Estimates from a network trained on simulations (not calculations):

non-crystalline 37.3La₂O₃-50.7ZrO₂-11.9Ta₂O₅ (mol%); ML-r²SCAN with HSE06's shift (remark: a learned potential made the glass; this method failed a lab check); estimated E_Tauc: 5.13 eV
non-crystalline 55.9MgO-32.4SiO₂-11.7Y₂O₃ (mol%); ML-r²SCAN with HSE06's shift (remark: a learned potential made the glass; this method failed a lab check); estimated E_Tauc: 5.69 eV
non-crystalline 74Ga₂O₃-14La₂O₃-12Sc₂O₃ (mol%); ML-r²SCAN with HSE06's shift (remark: a learned potential made the glass; this method failed a lab check); estimated E_Tauc: 4.21 eV
amorphous Bi72Zr28 oxynitride with 79% N; ML-r²SCAN with HSE06's shift (remark: a learned potential made the glass; this method failed a lab check); estimated E_Tauc: 1.97 eV
non-crystalline As₂₂Si₂₈Te₅₀; ML-r²SCAN with HSE06's shift (remark: a learned potential made the glass; this method failed a lab check); estimated E_Tauc: 1.03 eV
non-crystalline 46In₂O₃-42.3TiO₂-11.7ZrO₂ (mol%); ML-r²SCAN with HSE06's shift (remark: a learned potential made the glass; this method failed a lab check); estimated E_Tauc: 3.48 eV
non-crystalline As₉Ge₄Se₈₇; ML-r²SCAN with HSE06's shift (remark: a learned potential made the glass; this method failed a lab check); estimated E_Tauc: 1.53 eV
non-crystalline 31.6B₂O₃-23.9La₂O₃-15.4Y₂O₃-29.1SiO₂ (mol%); ML-r²SCAN with HSE06's shift (remark: a learned potential made the glass; this method failed a lab check); estimated E_Tauc: 6.28 eV